| Crystal | Method | Remark | Static dielectric constant |
|---|---|---|---|
| indium-tantalum-antimony-selenium glass (10 at.% In, 7 at.% Ta, 14 at.% Sb and 69 at.% Se) | ML-DFT-r2SCAN | a learned potential made the glass | 20.8 |